Calculated results with some random noise added

[approximate hybrid DFT (HSE06)] AlN, N monovacancy neighboring an Y substitutional on Al (V_N–Y_Al): binding energy (positive if they attract) (Y_Al(0) + v_N(+2) → Y_Al–v_N(+2)) = 1.29 eV
[approximate hybrid DFT (HSE06)] 4H-SiC, interstitial F neighboring a C-on-Si antisite (F_i–C_Si) (remark: the host may rearrange around C_Si–F_i(+1); C_Si–F_i can rearrange into a lower defect): binding energy (positive if they attract) (C_Si(0) + F_i(+1) → C_Si–F_i(+1)) = 1.31 eV
[approximate hybrid DFT (HSE06)] zinc-blende SiGe, interstitial O neighboring a Ga substitutional on Si (O_i–Ga_Si), an ordered alloy: binding energy (positive if they attract) (between neutral defects) = -0.23 eV
[approximate hybrid DFT (HSE06)] alpha-quartz SiO2 in No. 154, interstitial Cu neighboring a B substitutional on Si (Cu_i–B_Si): binding energy (positive if they attract) (B_Si(-1) + Cu_i(+1) → B_Si–Cu_i(0)) = 1.76 eV
[approximate hybrid DFT (HSE06)] Si, substitutional P neighboring substitutional As (P_Si–As_Si): binding energy (positive if they attract) (As_Si(+1) + P_Si(+1) → As_Si–P_Si(+2)) = -1.07 eV
[approximate hybrid DFT (HSE06)] hexagonal La2O3 in No. 164, Sr substitutional on La neighboring a Si substitutional on La (Sr_La–Si_La) (remark: the host may rearrange around Si_La–Sr_La(+2); the host may rearrange around Sr_La(+1)): binding energy (positive if they attract) (Si_La(+1) + Sr_La(+1) → Si_La–Sr_La(+2)) = 1.22 eV
[approximate hybrid DFT (HSE06)] monoclinic Ga2O3, Zn substitutional on Ga neighboring a Be substitutional on Ga (Zn_Ga–Be_Ga) (remark: the host may rearrange around Be_Ga–Zn_Ga(+2)): binding energy (positive if they attract) (Be_Ga(+1) + Zn_Ga(+1) → Be_Ga–Zn_Ga(+2)) = 0.66 eV
[approximate hybrid DFT (HSE06)] GaN, N monovacancy neighboring a B substitutional on Ga (V_N–B_Ga): binding energy (positive if they attract) (B_Ga(0) + v_N(+1) → B_Ga–v_N(+1)) = 0.59 eV
[approximate hybrid DFT (HSE06)] MgO, Sc substitutional on Mg neighboring a Ga substitutional on Mg (Sc_Mg–Ga_Mg): binding energy (positive if they attract) (between neutral defects) = 1.2 eV
[approximate hybrid DFT (HSE06)] corundum (Al2O3), Zr substitutional on Al neighboring an Y substitutional on Al (Zr_Al–Y_Al) (remark: some electrons of Y_Al–Zr_Al(-3) may be the host's own): binding energy (positive if they attract) (Y_Al(0) + Zr_Al(-1) + 2 e⁻ → Y_Al–Zr_Al(-3)) = 1.03 eV